# Learned estimates of DFT results for possibly hypothetical materials

We ran ML-r²SCAN+rVV10 on Y3As2Se in No. 164 and found that its compression modulus is 84 GPa.
When Mn2WO5 in No. 14 is calculated with ML-r²SCAN+U, the compression modulus is 112 GPa.
When GdN5 in P21/m is calculated with ML-r²SCAN+rVV10, the compression modulus is 61 GPa.
We ran ML-r²SCAN on Mg4Cr3Pt6W2 in No. 58 and found that its compression modulus is 157 GPa.
We ran ML-r²SCAN on Hf8RhCu3 in No. 123 and found that its compression modulus is 135 GPa.
We ran ML-r²SCAN on IrRh2Al3 in No. 123 and found that its compression modulus is 228 GPa.
We ran ML-r²SCAN on Ni6FeGe in Pmc21 and found that its compression modulus is 207 GPa.
When V2Zn3Si2Po3Ir2 in Amm2 is calculated with ML-GGA-PBEsol, the compression modulus is 77 GPa.
We ran ML-r²SCAN on Ta2CuSi3 in P3112 and found that its compression modulus is 198 GPa.
We ran ML-r²SCAN on MnZnC2N2 in C2/c and found that its compression modulus is 59 GPa.
When OsAu2 in R3m is calculated with ML-r²SCAN, the compression modulus is 199 GPa.
We ran ML-r²SCAN on La2O(CN2)2 in No. 15 and found that its compression modulus is 101 GPa.